Estimates, from a fitted model

Table. ML-estimated bandgap [electron volts].
Cu0.6096Li0.0254Ga0.62Hf0.375S2 is 1.79
CuGa0.55In0.45Se2 is 1.30
AlCsK2H6 is 3.96
Os5N19O19 is 2.52
RbBrCl2 is 2.90
Rb2HgCl4 is 3.83
GaSr2LiS4 [P21/m] is 3.55
Sn3Fe3Nb6GeO26 is 1.91
AgBO2 is 3.00
Sm0.15La2.85Si6N11 is 4.15
LaCuOSe0.92S0.08 is 2.82
In0.33Sb1.67Te2.73S0.27 is 0.41
PbBi0.3Sb1.7Te4 is 0.22
Cu1.92S0.108N0.072O0.9 is 2.18
Ti0.94Lu0.06NiW0.028O3 is 2.46
Ba3MgTa2O5.4S3.6 is 2.88
Ag8In2S7 is 1.40
La0.97Mn0.03CrS3 is 1.05
Nb2Sr9CN10O is 2.32
Pb0.2Sr0.8Te0.45Se0.35S0.2 is 1.80
BiHgClO2 is 2.79
Co0.9Al0.1O is 2.85
CaBr2O6 is 5.44
Er2CuO4 is 1.67
strontium phosphide is 1.38
BaClF0.4I0.6 is 5.96
Hg0.15Sn0.85I2 is 2.08
Cu0.9Cd0.1O is 1.35
copper titanate is 2.52
Co0.95Mg0.05CrO4 is 1.56
Ba3S2O9 is 7.35
CaH1.8F0.2 is 3.64